Values estimated by a neural network for possibly hypothetical materials (not calculations)

- Ta7Fe (Fm-3m), (311)-oriented surface: ML-DFT-r2SCAN electron work function 3.96 eV
- Sr3Se2S (C2/c): ML-r2SCAN+rVV10 predicted electronic band gap 2.71 eV
- a-SiO2 with a BeTl overlayer: ML-DFT-r2SCAN (remark: a learned potential made the glass) work of adhesion Wad for rigid separation 0.32 J/m^2
- RbAuPuTe3 (Cmcm): ML-DFT-r2SCAN predicted electronic band gap 0.00 eV
- CaPtSiO5 (Pbam): ML-DFT-HSE06 ion-clamped dielectric constant 4.40
- SrY4Al5 (P4/mmm): ML-DFT-r2SCAN predicted electronic band gap 0.00 eV
- Cs4Zn3Ge3Te8 (I4mm), Ge self-interstitial (Ge_i): ML-DFT-HSE06 (remark: further charges may be stable) (+/0) defect level above the top of the valence band 0.91 eV
- amorphous Sb68Ni32 oxynitride with 20% N: an ML model of a learned potential volumetric mass density 4.95 g/cm^3